Surrogate-model predictions

With ML-predicted r2SCAN+rVV10, we obtain for P213 CoSi(100) on Cmc21 BaZnF4(010) (remark: this method failed a lab check: work of separation) a W<sub>sep</sub> of 0.47 J m⁻².
Calculations on the rhombohedral Ni<sub>3</sub>Se<sub>2</sub>(10-11)/orthorhombic SrSi<sub>6</sub>N<sub>8</sub>(100) interface with ML-predicted r2SCAN+rVV10 (remark: this method failed a lab check: work of separation) yield a W<sub>sep</sub> of 1.06 J m⁻².
With ML-predicted r2SCAN+rVV10, we obtain for the tetragonal IrO<sub>2</sub>(100)/monoclinic Cu<sub>2</sub>GeSe<sub>3</sub>(010) interface (remark: this method failed a lab check: work of separation) a W<sub>sep</sub> of 1.46 J m⁻².
Calculations on the cubic ThSe(100)/cubic TmMg(100) interface with ML-predicted r2SCAN+rVV10 yield a W<sub>sep</sub> of 1.55 J m⁻².
With ML-predicted r2SCAN+rVV10, we obtain for Pna21 LiB3O5(100) on Pnma ScAlO3(001) a W<sub>sep</sub> of 2.22 J m⁻².
Calculations on the cubic Co<sub>2</sub>FeSi(100)/tetragonal BaSrTi<sub>2</sub>O<sub>6</sub>(110) [perovskite (100)] interface with ML-predicted r2SCAN+rVV10 (remark: this method failed a lab check: work of separation) yield a W<sub>sep</sub> of 3.06 J m⁻².
With ML-predicted r2SCAN+rVV10, we obtain for Au(001)/TiB(210) (remark: this method has passed no lab check, and failed one on pairs that react) a W<sub>sep</sub> of 3.22 J m⁻².
Calculations on Fd-3m LuIr2(110) on Pm-3m YAg(110) with ML-predicted r2SCAN+rVV10 yield a W<sub>sep</sub> of 3.73 J m⁻².
Calculations on the orthorhombic IrSi(011)/tetragonal BaAu<sub>2</sub>O<sub>4</sub>(101) interface with ML-predicted r2SCAN+rVV10 (remark: this method failed a lab check: work of separation) yield a W<sub>sep</sub> of 2.21 J m⁻².
With ML-predicted r2SCAN+rVV10, we obtain for P63/mmc Nb2GaC(10-10) on Im-3m Na(110) a W<sub>sep</sub> of 0.91 J m⁻².
Calculations on the hexagonal Y<sub>5</sub>Si<sub>3</sub>(0001)/InSe(0001) [P-6m2] interface with ML-predicted r2SCAN+rVV10 (remark: this method failed a lab check: work of separation) yield a W<sub>sep</sub> of 2.16 J m⁻².
With ML-predicted r2SCAN+rVV10, we obtain for the orthorhombic Sr<sub>2</sub>In<sub>2</sub>O<sub>5</sub>(100)/tetragonal CaHBr(001) interface a W<sub>sep</sub> of 0.41 J m⁻².
With ML-predicted r2SCAN+rVV10, we obtain for the trigonal TiSe<sub>2</sub>(0001)/trigonal Ta<sub>2</sub>C(01-11) interface a W<sub>sep</sub> of 1.48 J m⁻².
With ML-predicted r2SCAN+rVV10, we obtain for C2/m Hf2Te(001) on Pnma YCuS2(101) (remark: this method failed a lab check: work of separation) a W<sub>sep</sub> of 0.76 J m⁻².
Calculations on the cubic FeNi<sub>3</sub>(110)/orthorhombic RuAl<sub>2</sub>(111) interface with ML-predicted r2SCAN+rVV10 (remark: this method failed a lab check: work of separation) yield a W<sub>sep</sub> of 3.35 J m⁻².
With ML-predicted r2SCAN+rVV10, we obtain for the cubic ScPd<sub>3</sub>(111)/rhombohedral LaAlO<sub>3</sub>(0001) interface (remark: this method failed a lab check: work of separation) a W<sub>sep</sub> of 1.6 J m⁻².
With ML-predicted r2SCAN+rVV10, we obtain for the orthorhombic LaOS(110)/hexagonal YSF(0001) interface a W<sub>sep</sub> of 0.88 J m⁻².
With ML-predicted r2SCAN+rVV10, we obtain for the rhombohedral MoB<sub>2</sub>(10-14)/cubic MgO(100) interface (remark: this method failed a lab check: work of separation) a W<sub>sep</sub> of 1.21 J m⁻².
With ML-predicted r2SCAN+rVV10, we obtain for Ir(001)/LaPO<sub>4</sub>(010) (remark: this method failed a lab check: a work of adhesion's change between two substrates) a W<sub>sep</sub> of 0.86 J m⁻².
With ML-predicted r2SCAN+rVV10, we obtain for the hexagonal WC(10-10)/hexagonal HfB<sub>2</sub>(11-20) interface a W<sub>sep</sub> of 4.38 J m⁻².
With ML-predicted r2SCAN+rVV10, we obtain for the orthorhombic Pd<sub>3</sub>B(001)/orthorhombic Ge<sub>2</sub>ON<sub>2</sub>(110) interface (remark: this method failed a lab check: work of separation) a W<sub>sep</sub> of 2.04 J m⁻².
With ML-predicted r2SCAN+rVV10, we obtain for the hexagonal AlTi<sub>4</sub>N<sub>3</sub>(0001)/tetragonal NbGa<sub>3</sub>(001) interface a W<sub>sep</sub> of 4.47 J m⁻².
With ML-predicted r2SCAN+rVV10, we obtain for Cmcm CrB(111) on R-3m CdCN2(01-12) (remark: this method failed a lab check: work of separation) a W<sub>sep</sub> of 0.96 J m⁻².
Calculations on the orthorhombic Ir<sub>2</sub>Si(001)/hexagonal NbB<sub>2</sub>(0001) interface with ML-predicted r2SCAN+rVV10 yield a W<sub>sep</sub> of 5.42 J m⁻².
With ML-predicted r2SCAN+rVV10, we obtain for Cd(0001)/B-terminated YB<sub>2</sub>(0001) (remark: this method has passed no lab check, and failed one on pairs that react) a W<sub>sep</sub> of 2.15 J m⁻².
With ML-predicted r2SCAN+rVV10, we obtain for the tetragonal CdSiAs<sub>2</sub>(101)/orthorhombic PtGeSe(010) interface a W<sub>sep</sub> of 0.55 J m⁻².
With ML-predicted r2SCAN+rVV10, we obtain for the tetragonal Ni<sub>3</sub>P(100)/cubic AlSb(110) interface (remark: this method failed a lab check: work of separation) a W<sub>sep</sub> of 1.91 J m⁻².
With ML-predicted r2SCAN+rVV10, we obtain for the orthorhombic BaPd(010)/tetragonal Nb<sub>4</sub>N<sub>5</sub>(100) interface a W<sub>sep</sub> of 1.55 J m⁻².
With ML-predicted r2SCAN+rVV10, we obtain for the orthorhombic Ru<sub>2</sub>Si(100)/orthorhombic Cu<sub>2</sub>HgSiS<sub>4</sub>(010) interface (remark: this method failed a lab check: work of separation) a W<sub>sep</sub> of 2.04 J m⁻².
Calculations on the hexagonal Mg(0001)/cubic Nb<sub>3</sub>Sn(111) interface with ML-predicted r2SCAN+rVV10 yield a W<sub>sep</sub> of 2 J m⁻².
Calculations on CuZn(110)/HfC(001) with ML-predicted r2SCAN+rVV10 (remark: this method has passed no lab check, and failed one on pairs that react) yield a W<sub>sep</sub> of 2.23 J m⁻².
Calculations on C2 Ni5Ge3(110) on P63/mmc Cd(10-11) with ML-predicted r2SCAN+rVV10 yield a W<sub>sep</sub> of 2.22 J m⁻².